Surrogate-model predictions

When Pm-3m ErMg(100) on I4/mmm Ba4Sb2O(001) is calculated with ML-predicted r2SCAN+rVV10 (remark: this method failed a lab check: work of separation), the work of interfacial separation is 1.1 J/m^2. When CaF2(110) on top of BAs(110) is calculated with ML-predicted r2SCAN+rVV10, the work of interfacial separation is 0.31 J/m^2. When Pb(111)/Ca-ended orthorhombic perovskite-structured CaZrO3(010) is calculated with ML-predicted r2SCAN+rVV10 (remark: this method failed a lab check: a work of adhesion's change between two substrates), the work of separation (WoS) is 0.56 J/m^2. When NbPd3(112) on top of Os(0001) is calculated with ML-predicted r2SCAN+rVV10, the work of interfacial separation is 5.43 J/m^2. We ran ML-predicted r2SCAN+rVV10 on InGaN2(010) [wurtzite (10-10)] on top of Cs2S(001) and found that its work of interfacial separation is 0.84 J/m^2. When LaCuOS(001) on top of SiS2(010) is calculated with ML-predicted r2SCAN+rVV10, the work of interfacial separation is 0.62 J/m^2. We ran ML-predicted r2SCAN+rVV10 on CaHCl(001) on top of AlF3(11-20) and found that its work of interfacial separation is 0.49 J/m^2. We ran ML-predicted r2SCAN+rVV10 on R3m CsGeI3(11-20) on P4/nmm AcOBr(001) and found that its work of interfacial separation is 0.18 J/m^2. We ran ML-predicted r2SCAN+rVV10 on MgAu(111) on top of Fe4N(111) and found that its work of interfacial separation is 2.57 J/m^2. We ran ML-predicted r2SCAN+rVV10 on body-centered cubic W(100) on top of Ru2B3(10-11) and found that its work of interfacial separation is 5.93 J/m^2. We ran ML-predicted r2SCAN+rVV10 on La3TaO7(110) on top of RbLuO2(10-14) and found that its work of interfacial separation is 1.03 J/m^2. We ran ML-predicted r2SCAN+rVV10 on P63/mmc Tl(10-10) on I41/amd HfSiO4(100) (remark: this method failed a lab check: work of separation) and found that its work of interfacial separation is 0.52 J/m^2.